amorphous Ge53Ta29Hf18 oxide by ML-r2SCAN+rVV10 (remark: a learned potential made the glass) => formation energy per atom (E_form) -2.5 eV/atom
B14Co28Fe29Ni29 glass by ML-r²SCAN (remark: a learned potential made the glass) => formation energy per atom (E_form) 0.0 eV/atom
amorphous Bi0.48Lu0.44Ge0.08O1.54 by ML-r2SCAN+rVV10 (remark: a learned potential made the glass) => formation energy per atom (E_form) -2.4 eV/atom
amorphous S18Sb32Si50 by ML-r2SCAN+rVV10 (remark: a learned potential made the glass) => formation energy per atom (E_form) 0.0 eV/atom
amorphous Zr67B12Ge21 by ML-r²SCAN (remark: a learned potential made the glass) => formation energy per atom (E_form) -0.4 eV/atom
amorphous Ni44Si43W13 by ML-r²SCAN (remark: a learned potential made the glass) => formation energy per atom (E_form) -0.2 eV/atom
amorphous K0.64Ba0.36O0.68 by ML-r2SCAN+rVV10 (remark: a learned potential made the glass) => formation energy per atom (E_form) -1.9 eV/atom
amorphous Zr0.96Sr0.04O1.96 by ML-r2SCAN+rVV10 (remark: a learned potential made the glass) => formation energy per atom (E_form) -3.7 eV/atom
amorphous Hf0.55Si0.31Mg0.14O1.86 by ML-r2SCAN+rVV10 (remark: a learned potential made the glass) => formation energy per atom (E_form) -3.4 eV/atom
amorphous Ta82W18 oxide by ML-r2SCAN+rVV10 (remark: a learned potential made the glass) => formation energy per atom (E_form) -2.9 eV/atom
amorphous W67Ge33 oxide by ML-r2SCAN+rVV10 (remark: a learned potential made the glass) => formation energy per atom (E_form) -2.1 eV/atom
Al5Fe89Si6 glass by ML-r²SCAN (remark: a learned potential made the glass) => formation energy per atom (E_form) 0.0 eV/atom